Formula & Method & Remark & n-type Schottky barrier height [eV] \\
\hline
ScNiSi–α-Ga2O3(0001) interface & ML-r2SCAN with HSE06 band edges & this method failed a lab check & 0.09 \\
Zr2Rh–Si(100) interface, with Au segregated at the interface & ML-r2SCAN with HSE06 band edges & this method failed a lab check & 0.35 \\
LaIr5–Si(110) interface, with Y segregated at the interface & ML-r2SCAN with HSE06 band edges & this method failed a lab check & 0.52 \\
BePd on InGaP2(110) & ML-r2SCAN with HSE06 band edges & this method failed a lab check & 0.83 \\